ML estimates for materials that may not exist

BeTi<sub>3</sub>Cu<sub>2</sub> (P4mm) by ML-r2SCAN => single-crystal elastic constant C66 71.0 GPa
NaHf<sub>2</sub>Ta<sub>4</sub>Bi<sub>2</sub> (Amm2) by ML-r2SCAN => cohesive energy of the solid 5.63 eV/atom
AgNiZn<sub>2</sub> (I4/mmm) by ML-r2SCAN => reflectance trough wavelength 519 nm
Cs5In3O6 (P-1) by ML-r2SCAN+U => crystal density 5.30 g/cm³